Approximate values: calculated results with some random noise added.

System: Pm-3m FeNi3(111) on R-3m Ge4As2Te7(0001) (remark: this method failed a lab check: a barrier's change between two metals on one substrate); functional: approximate r²SCAN+rVV10 with HSE06 band edges; φBn: -0.37 eV.
For the ΔEv (GaGeTe relative to SrMg2Bi2) for R-3m GaGeTe(0001) on P-3m1 SrMg2Bi2(0001), the approximate r²SCAN+rVV10 with HSE06 band edges value is -1.57 eV.
If approximate r²SCAN (VASP, relaxed) is used for the As-doped a-Ti0.50(Si,Ge)0.50/Si0.5Ge0.5 contact (sample 16, dopant on Ge site 1 of the film, next to 3 Ti, 1 Ge and 1 Si), the resulting ΔE_seg (bulk reference) is about -1.30 eV.
If you need the energy at the top of the highest solute-atom jump for Zr-vacancy-assisted migration of Zr-site Ga in cubic zirconium nitride (#225, rock-salt) (remark: The lowest form has the vacancy as far from the guest as the definition allows, so they may repel, and be kept together only by the definition), approximate r2SCAN meta-GGA gives 0.6 eV.
Going by approximate HSE06 hybrid DFT, the complex binding energy for neutral defects (energy cost of separating the pair) for Be on Si's site next to interstitial O in 4H-SiC (P63mc) (remark: Be_Si–O_i can rearrange into a lower defect) should be 2.96 eV.
The ΔE_seg (bulk reference) obtained with approximate r²SCAN (Ansatz, unrelaxed) for B in a void of the film (site 2, with 1 Ti as neighbours) at a contact of amorphous Ti0.33(Si,Ge)0.67 on Si0.5Ge0.5, sample 4 is about 0.0 eV.
For cubic ZrO2(111) deposited on orthorhombic Zn2SnO4(101) [spinel (111)], approximate r²SCAN+rVV10 with HSE06 band edges gives the ΔEv (ZrO2 relative to Zn2SnO4) as about -2.80 eV.
The approximate r2SCAN meta-GGA data give the lowest energy found relative to the nearest-neighbour configuration for defects 4.83 Å apart in charge state 0 for the (Al_Sn + F_O) complex in rutile tin dioxide as about 0.49 eV.
For Ta-vacancy-assisted migration of Ta-site Zn in cubic tantalum (#229, bcc), approximate r2SCAN meta-GGA gives the energy at the top of the highest solute-atom jump as about 1.1 eV.
The approximate r²SCAN+rVV10 with HSE06 band edges number for the ΔEc (Ba2SnO4 relative to InGaSb2) of tetragonal Ba2SnO4(001) deposited on tetragonal InGaSb2(001) [zincblende (100)] is 1.33 eV.
When a Σ17(223) copper grain boundary with silicon atoms occupying interstices 1 and 2 is treated with approximate r²SCAN (Ansatz, relaxing), the GB segregation energy E_seg per defect is about -0.18 eV.
Density functional theory with approximate r²SCAN+rVV10 with HSE06 band edges puts the φBn for hexagonal Tb(10-10) on tetragonal BaSrTi2O6(110) [perovskite (100)] (remark: this method failed a lab check: a barrier's change between two metals on one substrate; 4f levels left out) at -0.2 eV.
If you need the ΔEc (Ca2PI relative to YNiBi) for rhombohedral Ca2PI(10-14) deposited on cubic YNiBi(110), approximate r²SCAN+rVV10 with HSE06 band edges gives about 0.76 eV.
In this work, the GB segregation energy E_seg per defect for the Cu Σ5(310) GB with three O interstitials (sites 1, 2 and 3) at the approximate r²SCAN (VASP, on a learned potential's structure, cutoff ev: 450, mesh ang: 32) level is -1.12 eV.
The entry for Mg in place of Al or Ga at the interface of AlAs on GaAs(001) (0.78×10¹⁴ per cm²) records the approximate r2SCAN meta-GGA dopant energy at the interface relative to that in bulk AlAs as about -0.18 eV.
For the interfacial work of separation of an Au(111) coating on PdCoO2(01−12), approximate r²SCAN+rVV10 yields about 1.34 J/m^2.
We consider a Co(0001) coating on Ti-ended Ti5Si3(0001) (remark: this method failed its lab check), for which the approximate r²SCAN+rVV10 interfacial work of separation is about 3.30 J/m^2.
Using approximate HSE06 hybrid DFT, we find that the complex binding energy for neutral defects (energy cost of separating the pair) for the (V_Te + H_i) complex in cadmium telluride is about 1.36 eV.
